Estimates, from a fitted model

Columns: ML-estimated bandgap [eV]; ML-estimated thermal conductivity [W/(m K)]; ML-estimated bulk modulus [gigapascals]; ML-estimated enthalpy of formation ΔH_f [eV/atom]
Rb2Hg3I8 = 2.53, 0.29, 11, -0.74
LiCoTe2 = 0.20, 5.7, 47, -0.53
In0.02Ga0.98P = 2.26, 45, 90, -0.51
monoclinic Y2CuMoO6 (P21/c) = 1.21, 2.2, 150, -2.8
trigonal Sr(HO)2 (P-3m1) = 6.17, 8, 31, -2.0
Ta2ZnTe6 = 0.24, 1.7, 31, -0.42
GaAs0.35P0.65 = 2.07, 26, 80, -0.48
Cs6Co3GeBi12Se26 = 0.62, 0.40, 27, -0.58